ML-DFT-r2SCAN predicts that Hf3NiRh2 (P4/mmm) has a bulk elastic modulus of 181 GPa.
ML-r2SCAN+rVV10 gives AlCd3Ag2 (P6_3/mmc) a bulk elastic modulus of 84 GPa.
ML-DFT-r2SCAN predicts that ScLi5O4 (Pbca) has a bulk elastic modulus of 80 GPa.
ML-DFT-PBEsol predicts that InHg2Mn3 (P2/c) has a bulk elastic modulus of 95 GPa.